Approximate values: calculated results with some random noise added.

If you need the vacancy formation energy for Au-vacancy-assisted migration of Au-site Ta in Au, approximate r2SCAN meta-GGA gives about 0.47 eV.
Evaluating the pairing energy for Bi(Si)^{0} + Bi(Si)^{+} → (Bi(Si)–Bi(Si))^{+} (positive means attraction) for Bi on Si's site next to Bi on Si's site in diamond cubic Si (Fd-3m) with approximate HSE06 hybrid DFT gives about -0.18 eV.
For the pairing energy for Al(Si)^{-} + Si(Hf)^{0} → (Al(Si)–Si(Hf))^{-} (positive means attraction) of Al on Si's site next to Si on Hf's site in HfSiO4 (I41/amd) (remark: Al_Si–Si_Hf can rearrange into a lower defect), approximate PBE0 yields 0.7 eV.
The approximate HSE06 hybrid DFT value of the E_mig within the (0 0 1) plane for Al migration by the vacancy mechanism in GaN (P63mc, wurtzite, on Ga's site, paired with a vacancy of Ga, charge -3) is about 2.33 eV.
